Estimated by a model fitted to DFT

## TbHg(100)/barium carbonate (101)
ML-predicted r²SCAN+rVV10 results
remark: this method failed a lab check: work of separation
W$_{sep}$: 1.11 J/m2

## LaCd(100)/magnesium cyanamide (11-20)
ML-predicted r²SCAN+rVV10 results
remark: this method failed a lab check: work of separation
W$_{sep}$: 1.09 J/m2

## Fm-3m NbN(100) on P-421m BaS3(100)
ML-predicted r²SCAN+rVV10 results
remark: this method failed a lab check: work of separation
W$_{sep}$: 0.97 J/m2

## gallium arsenide (110)/silver bromide (100)
ML-predicted r²SCAN+rVV10 results
W$_{sep}$: 0.39 J/m2

## niobium digermanide (10-11)/tungsten disulfide (0001)
ML-predicted r²SCAN+rVV10 results
remark: this method failed a lab check: work of separation
W$_{sep}$: 0.43 J/m2

## Cmcm YGe3(001) on Pm-3m LaSn3(110)
ML-predicted r²SCAN+rVV10 results
W$_{sep}$: 1.33 J/m2

## Pm-3m TmTl(100) on P21/c NdSe2(100)
ML-predicted r²SCAN+rVV10 results
remark: this method failed a lab check: work of separation
W$_{sep}$: 1.97 J/m2

## barium metaniobate (001)/zinc gallate (100)
ML-predicted r²SCAN+rVV10 results
W$_{sep}$: 1.84 J/m2

## HoHg(100)/zinc monoantimonide (100)
ML-predicted r²SCAN+rVV10 results
remark: this method failed a lab check: work of separation
W$_{sep}$: 2.17 J/m2

## P213 CoSi(110) on P63/mmc Ti(0001)
ML-predicted r²SCAN+rVV10 results
W$_{sep}$: 4.31 J/m2

## Al(001) on WO3(−101) (monoclinic tungsten trioxide structure)
ML-predicted r²SCAN+rVV10 results
remark: this method failed a lab check: a work of adhesion's change between two substrates
W$_{sep}$: 1.19 J/m2

## KTbS$_2$(10-14)/strontium fluoride (110)
ML-predicted r²SCAN+rVV10 results
W$_{sep}$: 0.71 J/m2

## HgCdO$_2$(010)/OsAl$_2$(001)
ML-predicted r²SCAN+rVV10 results
W$_{sep}$: 2.63 J/m2

## titanium monoboride (101)/lithium iodide (100)
ML-predicted r²SCAN+rVV10 results
remark: this method failed a lab check: work of separation
W$_{sep}$: 0.99 J/m2

## TbMg(110)/lithium phosphide (0001)
ML-predicted r²SCAN+rVV10 results
remark: this method failed a lab check: work of separation
W$_{sep}$: 0.86 J/m2

## nickel(100)/cubic cadmium selenide (100)
ML-predicted r²SCAN+rVV10 results
remark: this method failed a lab check: work of separation
W$_{sep}$: 2.19 J/m2

## aluminum(111) on top of La-terminated lanthanum oxyorthosilicate (010)
ML-predicted r²SCAN+rVV10 results
remark: this method failed a lab check: a work of adhesion's change between two substrates
W$_{sep}$: 1.32 J/m2

## fcc cobalt(111)/sodium nitrate (0001)
ML-predicted r²SCAN+rVV10 results
remark: this method failed a lab check: work of separation
W$_{sep}$: 1.49 J/m2

## BaNbO$_3$(100)/zinc rhodium oxide (100)
ML-predicted r²SCAN+rVV10 results
remark: this method failed a lab check: work of separation
W$_{sep}$: 3.79 J/m2

## PdCoO$_2$(0001)/β-W(111)
ML-predicted r²SCAN+rVV10 results
W$_{sep}$: 6.04 J/m2

## F-43m BP(110) on P212121 Ag2SiO3(010)
ML-predicted r²SCAN+rVV10 results
W$_{sep}$: 1.86 J/m2

## trichromium silicide (100)/Y$_3$Ge$_5$(001)
ML-predicted r²SCAN+rVV10 results
W$_{sep}$: 2.82 J/m2

## KPrO$_2$(0001)/SrMg$_2$N$_2$(0001)
ML-predicted r²SCAN+rVV10 results
W$_{sep}$: 0.45 J/m2

## Pm-3n V3Sn(100) on Cmcm FeAl6(111)
ML-predicted r²SCAN+rVV10 results
W$_{sep}$: 3.53 J/m2